Machine-learning estimates, not calculations

[estimated HSE06] θ-Al2O3, C at an Al site paired with a Hf atom occupying an Al site (remark: shallow levels aren't counted): -1/-2 level, VBM-referenced = 5.5 eV
[ML-HSE06] wurtzite AlN (P63mc), extra, interstitial N atom beside a Mn atom at an interstitial site (remark: shallow levels aren't counted): +2/+1 level, VBM-referenced = 1.53 eV
[surrogate HSE06] 4H-SiC, extra Be atom between lattice sites with the N_Si substitutional defect as its nearest neighbour (remark: shallow levels aren't counted): +2/+1 level, VBM-referenced = 0.76 eV
[estimated HSE06] α-quartz SiO2, substitutional Zr on the Si sublattice beside Ca at a Si site (remark: shallow levels aren't counted): ε(-1/-2) above the valence band maximum = 3.52 eV
[ML-predicted HSE06] argutite (GeO2), nearest-neighbour configuration of a single In atom replacing Ge and a single Sn atom replacing Ge (remark: shallow levels aren't counted): E(0/-1) − E_VBM = 0.37 eV
[ML-predicted HSE06] monoclinic ZrO2, complex of substitutional tellurium on the oxygen sublattice and yttrium substituting for zirconium (remark: shallow levels aren't counted): transition level above valence band (+3/+1) = 1.38 eV
[surrogate HSE06] zinc-blende InP (F-43m), interstitial Fe atom and the P_i defect side by side (remark: shallow levels aren't counted): position of the +2/+1 level above the VBM = 0.36 eV
[estimated HSE06] silicon, Se at a Si site beside Ag in place of one Si atom (remark: shallow levels aren't counted): (0/-1) level measured from the valence band maximum = 0.96 eV
[surrogate HSE06] InGaZnO4 (P2/m), 1NN complex of a single O vacancy with a single Na atom replacing Ga, an ordered alloy (remark: shallow levels aren't counted): ε(+1/0) referenced to the valence band edge = 0.42 eV
[ML-predicted HSE06] rhombohedral LaAlO3, nearest-neighbour pair of Zr occupying one La site and Ti substituting for Al (remark: shallow levels aren't counted): energy of the +1/0 transition above the valence band top = 4.65 eV
[ML-predicted HSE06] monoclinic HfO2, F_O-K_Hf complex (remark: shallow levels aren't counted): E(+1/0) − E_VBM = 0.84 eV
[ML-estimated HSE06] beta-Ga2O3, C substituting for O next to a single W atom replacing Ga (remark: shallow levels aren't counted): thermodynamic charge transition level (0/-1) from the valence band = 3.72 eV
[ML-estimated HSE06] CuAu-I ordered InGaAs2, nearest-neighbor pair of a Na atom occupying an In site and Li on the Ga site, an ordered alloy (remark: shallow levels aren't counted): thermodynamic 0/-1 level above the valence band = 0.22 eV
[ML-HSE06] rutile SnO2 (P42/mnm), complex of a Sr atom occupying a Sn site and an O vacancy (remark: shallow levels aren't counted): +1/0 level relative to the VBM = 0.57 eV
[surrogate HSE06] HfZrO4 (Pc), 1NN complex of substitutional Ta on the Hf site with Ge at a site normally held by Zr, an ordered alloy (remark: shallow levels aren't counted): -1/-2 ionization level above the VBM = 4.93 eV
[ML-predicted HSE06] cubic diamond (C), C monovacancy as a nearest neighbour of B substituting for C (remark: shallow levels aren't counted): thermodynamic charge transition level (0/-1) from the valence band = 1.56 eV